Predictions of a model fitted to DFT for known or invented materials

With ML-r²SCAN+rVV10, we obtain for MgRb3CsBr6 in R-3c a bulk modulus B of 17 GPa.
Calculations on Nb3Li3Si3Se5O10 in C2/c (at 300 K) with ML-r2SCAN yield a lattice contribution to thermal conductivity in the isotopically pure limit of 3 W/m·K.